Sc15As2SeS10 in No. 225, vacancy-mediated selenium self-diffusion, path: the easiest / ML-r2SCAN on a learned potential's paths / migration barrier: 3.30 eV
Tl(OH)3 in No. 148, vacancy-mediated oxygen self-diffusion, ion charge: -2, path: the easiest / ML-HSE06 on a learned potential's paths / migration barrier: 0.82 eV
Cu2MnTe3 in No. 44, copper interstitial migration, path: the easiest / ML-r2SCAN on a learned potential's paths / migration barrier: 0.15 eV
BaV2O2F8 in No. 2, vacancy-mediated fluorine self-diffusion, ion charge: -1, path: the easiest / ML-HSE06 on a learned potential's paths / migration barrier: 0.40 eV
double perovskite Ba2MgUO6, vacancy-mediated oxygen self-diffusion, ion charge: -2, path: the easiest / ML-r2SCAN on a learned potential's paths / migration barrier: 0.77 eV
K3Ba2PaO6 in No. 12, vacancy-mediated potassium self-diffusion, ion charge: 3, path: the easiest / ML-r2SCAN on a learned potential's paths / migration barrier: 0.67 eV
calcium selenide (CaSe) in No. 225, selenium interstitial migration, path: the easiest / ML-r2SCAN+rVV10 on a learned potential's paths / migration barrier: 0.18 eV
Ru3ZrO8 in P1, O migration by the vacancy mechanism, charge: -2, path: the easiest / ML-r2SCAN on a learned potential's paths / migration barrier: 1.19 eV
In2NbO3 in P-1, O migration by the interstitial mechanism, path: the easiest / ML-r2SCAN on a learned potential's paths / migration barrier: 0.74 eV
Ni3In2O6 in I4/mmm, Ni migration by the vacancy mechanism, charge: 2, path: the easiest / ML-r2SCAN on a learned potential's paths / migration barrier: 1.17 eV
columbite cadmium metaniobate, vacancy-mediated cadmium self-diffusion, ion charge: 2, path: the easiest / ML-r2SCAN on a learned potential's paths / migration barrier: 1.35 eV
Sr2MnGaS5 in P1, Ga migration by the interstitial mechanism, charge: 2, path: the easiest / ML-r2SCAN on a learned potential's paths / migration barrier: 0.63 eV